Machine-learning estimates, not calculations

Interstitial phosphorus (Pᵢ) diffusion in O2 Ti1 in I4₁/amd (anatase, q=+3) was studied in surrogate HSE06, where its migration barrier equals 1.88 eV.

Within ML-predicted r2SCAN, C migration by the vacancy mechanism in ZrO2 in P42/nmc (tetragonal, on O's site, paired with a vacancy of O, charge 0) is found to have a migration barrier of 1.44 eV.

Within ML-estimated r2SCAN, interstitial chlorine (Clᵢ) diffusion in Si in Fd3̄m (diamond-cubic, q=-1) is found to have a migration barrier of 1.15 eV.

Within surrogate r2SCAN, interstitial rhenium (Reᵢ) diffusion in Al2 O3 in R3̄c (corundum, q=0) is found to have a migration barrier of 2.1 eV.

Within ML-estimated r2SCAN, interstitial tungsten (Wᵢ) diffusion in Cu2 O1 in Pn3̄m (cuprite, q=+6) is found to have a migration barrier of 1.57 eV.

Be migration by the vacancy mechanism in NiSi2 in Fm-3m (fluorite-type, on Ni's site, paired with a vacancy of Ni) was studied in estimated r2SCAN, where its migration barrier equals 3.02 eV.

C migration by the interstitial mechanism in InP in F-43m (zinc-blende, charge +4) was studied in surrogate r2SCAN, where its migration barrier equals 1.72 eV.

Interstitial helium (Heᵢ) diffusion in Cd1 Te1 in F4̄3m (zinc-blende, q=0) was studied in ML-predicted HSE06, where its migration barrier equals 0.59 eV.

Vacancy-mediated magnesium diffusion on the germanium sublattice in Ge in Fd3̄m (diamond-cubic, q=-1) was studied in surrogate r2SCAN, where its migration barrier equals 1.26 eV.

Within ML-predicted r2SCAN, interstitial vanadium diffusion in S2 W1 in P6₃/mmc (bulk 2H, q=+1) is found to have a migration barrier of 1.13 eV.

Within surrogate HSE06, vacancy-mediated antimony diffusion on the indium sublattice in In2 O3 in Ia3̄ (bixbyite, q=-1) is found to have a migration barrier of 2.85 eV.

Interstitial sulfur (Sᵢ) diffusion in C in Fd3̄m (diamond-cubic, q=-2) was studied in ML-predicted r2SCAN, where its migration barrier equals 3.66 eV.

Interstitial bismuth (Biᵢ) diffusion in O1 Sn1 in P4/nmm (tetragonal, q=+5) was studied in ML-predicted r2SCAN, where its migration barrier equals 1.38 eV.

Interstitial carbon (Cᵢ) diffusion in N4 Si3 in P6₃/m (β-phase, q=+2) was studied in surrogate r2SCAN, where its migration barrier equals 1.04 eV.

Interstitial zirconium (Zrᵢ) diffusion in Al1 As1 in F4̄3m (zinc-blende, q=+1) was studied in surrogate r2SCAN, where its migration barrier equals 2.2 eV.

Se migration by the interstitial mechanism in GeO2 in P3121 (α-quartz, charge 0) was studied in estimated HSE06, where its migration barrier equals 0.97 eV.

Vacancy-mediated selenium diffusion on the nitrogen sublattice in Ga1 N1 in P6₃mc (wurtzite, q=+2) was studied in surrogate HSE06, where its migration barrier equals 4.38 eV.

Within ML-r2SCAN, interstitial nickel (Niᵢ) diffusion in Ca1 F2 in Fm3̄m (fluorite-type, q=+1) is found to have a migration barrier of 1.63 eV.

Within ML-estimated HSE06, interstitial lanthanum (Laᵢ) diffusion in Se1 Zn1 in F4̄3m (zinc-blende, q=+3) is found to have a migration barrier of 1.29 eV.

Interstitial antimony (Sbᵢ) diffusion in As1 B1 in F4̄3m (zinc-blende, q=+1) was studied in ML-predicted r2SCAN, where its migration barrier equals 1.83 eV.

Within ML-r2SCAN, interstitial manganese (Mnᵢ) diffusion in Al1 La1 O3 in R3̄c (rhombohedral, q=+2) is found to have a migration barrier of 1.55 eV.

C migration by the interstitial mechanism in GaAs in F-43m (zinc-blende, charge -1) was studied in estimated r2SCAN, where its migration barrier equals 0.81 eV.

Within ML-estimated r2SCAN, Cr migration by the interstitial mechanism in HfZrO4 in Pc (ordered ferroelectric, charge +6) is found to have a migration barrier of 2.34 eV.

Interstitial molybdenum (Moᵢ) diffusion in O2 Sn1 in P4₂/mnm (rutile, q=+2) was studied in surrogate HSE06, where its migration barrier equals 1.36 eV.

Within ML-r2SCAN, vacancy-mediated rhenium diffusion on the rhodium sublattice in Rh in Fm3̄m (fcc) is found to have a migration barrier of 1.99 eV.

Interstitial silicon (Siᵢ) diffusion in Ga1 Sb1 in F4̄3m (zinc-blende, q=0) was studied in ML-estimated HSE06, where its migration barrier equals 0.61 eV.

Within estimated r2SCAN, interstitial sulfur (Sᵢ) diffusion in Be1 O1 in P6₃mc (wurtzite, q=+2) is found to have a migration barrier of 1.78 eV.

Within estimated r2SCAN, Y migration by the vacancy mechanism in SiC in F-43m (3C, on Si's site, paired with a vacancy of Si, charge +1) is found to have a migration barrier of 6.17 eV.

Interstitial tungsten (Wᵢ) diffusion in As2 Ga1 In1 in P4̄m2 (ordered zinc-blende, q=+2) was studied in ML-predicted r2SCAN, where its migration barrier equals 0.98 eV.

Interstitial nickel (Niᵢ) diffusion in F3 Y1 in Pnma (orthorhombic, q=+1) was studied in ML-predicted r2SCAN, where its migration barrier equals 1.19 eV.

Within estimated HSE06, vacancy-mediated iron diffusion on the scandium sublattice in O3 Sc2 in Ia3̄ (bixbyite, q=-3) is found to have a migration barrier of 2.35 eV.

Within ML-predicted r2SCAN, interstitial palladium (Pdᵢ) diffusion in F1 O1 Y1 in R3̄m (rhombohedral, q=0) is found to have a migration barrier of 1.36 eV.